* Nb6Co5Au in Ama2: ML-r2SCAN Ranganathan–Ostoja-Starzewski anisotropy index 0.274
* IrCr2Sr3O9 in P-3m1: ML-r2SCAN paramagnetic Curie temperature θp -410 K
* InPt8Pd2 in C2/m: ML-r2SCAN interband part of Im ε(ω) at a photon energy of 2 eV 22.6
* Sc4SrGe5O17 in R-3m: ML-r2SCAN atomization energy per atom 5.86 eV/atom
* AuYCaSe3 in P21/m: ML-r2SCAN N(EF) 0.0222 per eV per atom
* La3ZnAlSe7 in P63, at 300 K: ML-r2SCAN+rVV10 50% quantile of the κL-weighted phonon frequency distribution 30.7 cm⁻¹
* Tl3P5O14 in P31m: ML-r2SCAN hole effective mass along the c axis 4.4 mₑ
* Ti3Sr2O8 in P63mc: ML-r2SCAN predicted band-gap deformation potential dE_g/d ln V -1.65 eV
* Pd3Al4Sr11 in Fm-3m: ML-r2SCAN DOS at the Fermi level 0.620 per eV per atom
* Ge6H6N4O4 in C2/m: ML-r2SCAN bandgap (r2SCAN, SOC not included) 3.08 eV
* Ag2NiMo in Pmmn: ML-r2SCAN C33 234 GPa
* Pd6Y2Sb3 in P-62m: ML-r2SCAN interband part of Im ε(ω) at a photon energy of 0.5 eV 61